Q: What does ML-r2SCAN give for Ba$_{2}$YNbO$_{6}$ (BYNO) in I4/m, tetragonal (at 300 K)?
A: The isotopically pure lattice thermal conductivity is 1.9 W/(m K).

Task: estimate the ML-r2SCAN result for K$_{2}$MgBe$_{2}$Se$_{4}$ (potassium magnesium beryllium selenide) in C2/m, monoclinic.
Answer: mean lattice thermal conductivity with one isotope of each element at 300 K by the Boltzmann equation in r2SCAN 1.9 W/(m K)

Q: What does ML-r²SCAN+U give for Fe$_{2}$RhBO$_{6}$ in Pnma, orthorhombic (at 300 K)?
A: The isotopically pure lattice thermal conductivity is 13 W/(m K).

Q: What does ML-r²SCAN+U give for SrNi$_{2}$TeO$_{6}$ in P2$_{1}$/c, monoclinic (at 300 K)?
A: The isotopically pure lattice thermal conductivity is 3.1 W/(m K).

Task: estimate the ML-r2SCAN result for Ra$_{2}$GdTaO$_{6}$ (radium gadolinium tantalum oxide) in Fm$\bar{3}$m, cubic.
Answer: mean lattice thermal conductivity with one isotope of each element at 300 K by the Boltzmann equation in r2SCAN 4 W/(m K)

Task: estimate the ML-r2SCAN result for InP$_{2}$ (indium phosphide) in P2$_{1}$/c, monoclinic.
Answer: mean lattice thermal conductivity with one isotope of each element at 300 K by the Boltzmann equation in r2SCAN 8 W/(m K)

Q: What does ML-r2SCAN give for Y$_{3}$RhO$_{6}$ (yttrium rhodium oxide) in P$\bar{1}$, triclinic (at 300 K)?
A: The isotopically pure lattice thermal conductivity is 9 W/(m K).

Q: What does ML-r2SCAN give for BeSiO$_{3}$ in R$\bar{3}$, rhombohedral?
A: The mean lattice thermal conductivity with one isotope of each element at 300 K by the Boltzmann equation in r2SCAN is 49 W/(m K).

Q: What does ML-r²SCAN+rVV10 give for YBiO$_{3}$ (yttrium bismuth oxide) in R3m, rhombohedral (at 300 K)?
A: The isotopically pure lattice thermal conductivity is 6 W/(m K).

Q: What does ML-r2SCAN give for La$_{2}$PtO$_{2}$ (lanthanum platinum oxide) in P$\bar{1}$, triclinic (at 300 K)?
A: The isotopically pure lattice thermal conductivity is 3.1 W/(m K).

Q: What does ML-r2SCAN give for NASICON-type MnTi$_{4}$(PO$_{4}$)$_{6}$ (at 300 K)?
A: The isotopically pure lattice thermal conductivity is 1.9 W/(m K).

Task: estimate the ML-r²SCAN+rVV10 result for Rb$_{2}$KRhCl$_{6}$ (rubidium potassium rhodium chloride) in P$\bar{3}$m1, trigonal (temperature: 300).
Answer: mean lattice thermal conductivity with one isotope of each element at 300 K by the Boltzmann equation in r2SCAN 0.5 W/(m K)